Compound, Symmetry, System, Method, Remark, Result
YB₂ contact on SiGe(100), -, -, ML-r2SCAN with HSE06 band edges, this method failed a lab check, electron Schottky barrier 0.52 eV
La₄SiAs₂Se, P2/m, "neutral vacancy on the silicon sublattice (V_Si), Si-rich", ML-r2SCAN+rVV10, -, E_form 1.43 eV
In₀.₅₆₂₅Al₀.₁₈₇₅Ga₀.₂₅As/InP₀.₈₁₂₅As₀.₁₈₇₅ heterojunction on InAs(110), -, -, ML-HSE06 with spin–orbit coupling, this method failed a lab check, VBO (In₀.₅₆₂₅Al₀.₁₈₇₅Ga₀.₂₅As − InAs₀.₁₈₇₅P₀.₈₁₂₅) 0.23 eV
Sn₀.₀₆₂₅Ge₀.₉₃₇₅/Ge₀.₉₆₈₇₅Si₀.₀₃₁₂₅ heterojunction on Ge(110), -, -, ML-HSE06 with spin–orbit coupling, this method failed a lab check, CBO (Si₀.₀₃₁₂₅Ge₀.₉₆₈₇₅ − Ge₀.₉₃₇₅Sn₀.₀₆₂₅) 0.07 eV
zinc sulfide, Pbam, yttrium dopant on a sulfur site (Y_S), ML-DD-RSH-CAM, further charges may be stable, acceptor level (0/−1) above Ev 3.20 eV
Y contact on diamond(100), -, -, ML-r²SCAN, -, interfacial energy per unit area (γ_int) 2.02 J/m2
sodium disilicate, Aem2, (211) surface plane, ML-r²SCAN, -, surface energy 1.02 J/m2
Ta2Cr3P5Se20, I-4m2, -, ML-r2SCAN+rVV10, -, modulus of rigidity (G) 13.7 GPa
Ga₄Si₃SbS₁₁, Pm, -, ML-r2SCAN+rVV10, -, electron band mass 1.97 m_0
scandium silver zirconium nitride ScAgZr₂N₄, P-3m1, (01-11) surface plane, ML-r²SCAN, -, surface energy 1.39 J/m2
Li₂TaSbO₆, R-3, -, ML-r²SCAN, without LO-TO splitting, highest-frequency Γ mode without LO–TO splitting 863 cm-1
I4/mcm Fe2B(101) on I-42d SiO2(110), -, -, ML-r2SCAN+rVV10 with HSE06 band edges, this method failed a lab check, electron Schottky barrier 3.37 eV